Surrogate-model predictions

Calculations on a fcc Al(111)/hexagonal Sc5Si3(10-10) junction with surrogate r2SCAN+rVV10 yield an interface separation energy of 2.5 J/m^2. With surrogate r2SCAN+rVV10, we obtain for an AlB2-type ThNi2(10-10)/fcc Cu(110) junction an interface separation energy of 3.9 J/m^2. With surrogate r2SCAN+rVV10, we obtain for Pnma SrZrO3(101) on Fd-3m ZnAl2O4(100) an interface separation energy of 2.4 J/m^2. Calculations on the interface between Co(0001) and tugarinovite-type MoO2(010) with surrogate r2SCAN+rVV10 (remark: this method has passed no lab check, and failed one on pairs that react) yield a work of interfacial separation per unit area of 2 J/m^2. Calculations on Cmc21 BaMgF4(010) on Fd-3m Y2Ti2O7(110) with surrogate r2SCAN+rVV10 yield an interface separation energy of 0.7 J/m^2. Calculations on a C15 NdMg2(111)/hexagonal SrPd5(0001) junction with surrogate r2SCAN+rVV10 yield an interface separation energy of 3.8 J/m^2. With surrogate r2SCAN+rVV10, we obtain for P-3m1 CaZn2P2(10-11) on Cmc21 Cs2S3(010) an interface separation energy of 0.4 J/m^2. With surrogate r2SCAN+rVV10, we obtain for Pm-3m TbHg(111) on Im-3m Li(110) an interface separation energy of 1.5 J/m^2. With surrogate r2SCAN+rVV10, we obtain for P-6m2 MoP(10-11) on Fm-3m Co(111) an interface separation energy of 4 J/m^2. Calculations on a tetragonal Mo5Si3(101)/tetragonal MnF2(100) junction with surrogate r2SCAN+rVV10 (remark: this method failed a lab check: work of separation) yield an interface separation energy of 1.3 J/m^2. Calculations on a cubic Ir(111)/monoclinic NbSe3(10-1) junction with surrogate r2SCAN+rVV10 yield an interface separation energy of 1.3 J/m^2. Calculations on the interface between Li(110) and anti-CdI2-type Nb2C(01−11) with surrogate r2SCAN+rVV10 (remark: this method has passed no lab check, and failed one on pairs that react) yield a work of interfacial separation per unit area of 2 J/m^2. With surrogate r2SCAN+rVV10, we obtain for R-3m LiPb(10-11) on R-3m HgIn(11-20) an interface separation energy of 1.1 J/m^2. Calculations on an orthorhombic HfSi2(010)/rock-salt NiO(100) junction with surrogate r2SCAN+rVV10 (remark: this method failed a lab check: work of separation) yield an interface separation energy of 1.3 J/m^2. Calculations on a cubic SrO(100)/tetragonal Sr2ZnN2(001) junction with surrogate r2SCAN+rVV10 yield an interface separation energy of 0.4 J/m^2. With surrogate r2SCAN+rVV10, we obtain for a marcasite-type CuSe2(101)/orthorhombic CuSbS2(001) junction (remark: this method failed a lab check: work of separation) an interface separation energy of 0.5 J/m^2. Calculations on a tetragonal TiH2(112)/orthorhombic TiGe2(010) junction with surrogate r2SCAN+rVV10 yield an interface separation energy of 2 J/m^2. With surrogate r2SCAN+rVV10, we obtain for I-4 Cu2ZnSnSe4(100) on P4/nmm AgLaOS(001) an interface separation energy of 1 J/m^2. Calculations on a tetragonal TaP(103)/TiSi2-type RuAl2(001) junction with surrogate r2SCAN+rVV10 (remark: this method failed a lab check: work of separation) yield an interface separation energy of 2.8 J/m^2. Calculations on Nb(110) on MgB2(10−11) (aluminium diboride structure) with surrogate r2SCAN+rVV10 (remark: this method has passed no lab check, and failed one on pairs that react) yield a work of interfacial separation per unit area of 3.7 J/m^2. With surrogate r2SCAN+rVV10, we obtain for a cubic FeRh(110)/tetragonal W5Si3(110) junction an interface separation energy of 4.3 J/m^2. With surrogate r2SCAN+rVV10, we obtain for Fm-3m VH2(111) on Fm-3m SrO(100) (remark: this method failed a lab check: work of separation) an interface separation energy of 0.7 J/m^2. Calculations on an orthorhombic CuSbS2(001)/orthorhombic OsAs2(010) junction with surrogate r2SCAN+rVV10 yield an interface separation energy of 0.9 J/m^2. With surrogate r2SCAN+rVV10, we obtain for a tetragonal NbPd3(112)/orthorhombic Zr3AlN(001) junction an interface separation energy of 3.7 J/m^2. With surrogate r2SCAN+rVV10, we obtain for an antiperovskite Ti3InN(100)/fcc Cu(111) junction an interface separation energy of 2.9 J/m^2. With surrogate r2SCAN+rVV10, we obtain for an orthorhombic Pd2B(110)/cubic CoGa(110) junction an interface separation energy of 2.6 J/m^2. Calculations on a fcc Cu(110)/orthorhombic PdGe(101) junction with surrogate r2SCAN+rVV10 yield an interface separation energy of 2.9 J/m^2. Calculations on a cubic AuZn(110)/monoclinic NbSb2(20-1) junction with surrogate r2SCAN+rVV10 yield an interface separation energy of 1.4 J/m^2. With surrogate r2SCAN+rVV10, we obtain for Fm-3m Pt(100) on Fm-3m Al(110) an interface separation energy of 5.5 J/m^2. With surrogate r2SCAN+rVV10, we obtain for an antifluorite Rh2P(110)/cubic ScB12(100) junction an interface separation energy of 3 J/m^2. Calculations on a rutile RuO2(110)/cubic LaRu2(100) junction with surrogate r2SCAN+rVV10 yield an interface separation energy of 3.6 J/m^2. With surrogate r2SCAN+rVV10, we obtain for Pm-3m FeRh(100) on P-3m1 Ni2In3(10-10) an interface separation energy of 3.3 J/m^2.